{"formula": "yttrium sesquiselenide", "sg": "R-3m", "case": "(10-17) slab", "xc": "ML-r2SCAN meta-GGA", "ionisation energy [eV]": 5.93}
{"formula": "Ta5Ga2Mo5C4", "sg": "Pmm2", "xc": "ML-r2SCAN meta-GGA", "remark": "without LO-TO splitting", "highest Γ-point phonon frequency [cm^-1]": 675}
{"formula": "HfPd5", "sg": "F-43m", "case": "(110) surface", "xc": "ML-r2SCAN meta-GGA", "electron work function [eV]": 4.52}
{"formula": "interface of In0.3125Ga0.6875As0.125Sb0.875 with InAlAs (In fraction 0.8125) on InAs(110)", "xc": "ML-HSE06 + SOC", "remark": "this method failed a lab check", "conduction band offset ΔEc (positive if lower in In0.3125Ga0.6875As0.125Sb0.875) [eV]": -0.55}
{"formula": "KSrBAs2O8", "sg": "Cc", "xc": "ML-r2SCAN meta-GGA", "effective mass of electrons [m₀]": 0.58}
{"formula": "Sr2MgPd4P3", "sg": "P-4m2", "xc": "ML-r2SCAN meta-GGA", "intrinsic resistivity at 300 K [μΩ cm]": 40.4}
{"formula": "GaAs0.5625Sb0.4375/In0.375Al0.625As on ZnTe(001)", "xc": "ML-HSE06 + SOC", "remark": "this method failed a lab check", "valence band offset ΔEv (positive if lower in In0.375Al0.625As) [eV]": 0.61}
{"formula": "SrCaGaSi", "sg": "Amm2", "xc": "ML-r2SCAN meta-GGA", "bare plasma frequency ωpl [eV]": 2.41}
{"formula": "Ta3Nb2Ag15S20", "sg": "C2/c", "xc": "ML-r2SCAN meta-GGA", "hole eff. mass [m₀]": 1.50}
{"formula": "Sc5Ti2O12", "sg": "C2/m", "xc": "ML-r2SCAN meta-GGA", "remark": "without LO-TO splitting", "highest Γ-point phonon frequency [cm^-1]": 721}
{"formula": "tellurium dioxide", "sg": "P2_12_12_1", "case": "Br on the Te site", "xc": "ML-HSE06 hybrid DFT", "remark": "further charges may be stable", "(0/1+) charge transition level above the VBM [eV]": 1.76}
{"formula": "La2Ac2RuHg2", "sg": "C2/m", "case": "neutral Ru vacancy, at the Ru-rich extreme", "xc": "ML-r2SCAN meta-GGA", "ΔEf [eV]": 0.72}
{"formula": "interface of InGaAs (In fraction 0.3125) with Ge on GaAs(001)", "xc": "ML-HSE06 + SOC", "remark": "this method failed a lab check", "conduction band offset ΔEc (positive if lower in In0.3125Ga0.6875As) [eV]": 0.27}
{"formula": "delta1-lithium zinc phosphate", "xc": "ML-HSE06 hybrid DFT", "high-frequency relative permittivity": 2.53}
{"formula": "Sb4TeSe2", "sg": "R-3m", "xc": "ML-r2SCAN+D4", "ΔHf [eV/atom]": -0.15}
{"formula": "GaN with a Mg0.7Hf0.3O1.3 overlayer", "xc": "ML-r2SCAN with hybrid band edges", "remark": "a learned potential made the glass; this method failed a lab check", "conduction band offset (barrier for electrons) [eV]": 1.41}
{"formula": "interface of Al0.25Ga0.75As0.625Sb0.375 with In0.5Al0.5As0.875Sb0.125 on InP(001)", "xc": "ML-HSE06 + SOC", "remark": "this method failed a lab check", "valence band offset ΔEv (positive if lower in In0.5Al0.5As0.875Sb0.125) [eV]": 0.33}
{"formula": "MgHfIn2", "sg": "P4/mmm", "xc": "ML-r2SCAN meta-GGA", "intrinsic resistivity at 300 K [μΩ cm]": 10.7}
{"formula": "potassium bismuthate", "sg": "R-3", "xc": "ML-r2SCANh", "estimated energy band gap [eV]": 2.70}
{"formula": "AuSbS", "sg": "P2_13", "xc": "ML-r2SCAN meta-GGA", "average linear thermal expansivity at T = 300 K [ppm/K]": 12.4}
{"formula": "Mg5TeSe4", "sg": "I-4m2", "case": "neutral Se vacancy, at the Se-rich extreme", "xc": "ML-r2SCAN+rVV10", "ΔEf [eV]": 4.55}
{"formula": "La8Y3Sc21O48", "sg": "I4mm", "case": "(100) slab", "xc": "ML-RPBE", "N adsorption energy (RPBE) [eV]": 0.94}
{"formula": "amorphous (SnO2)0.639(Ga2O3)0.183(SiO2)0.178", "xc": "ML-r2SCAN with HSE06's shift", "remark": "a learned potential made the glass; this method failed a lab check", "estimated Tauc gap [eV]": 2.77}
{"formula": "Na6AsN", "sg": "Cmme", "case": "(110) surface", "xc": "ML-r2SCAN+rVV10", "ionisation energy [eV]": 2.37}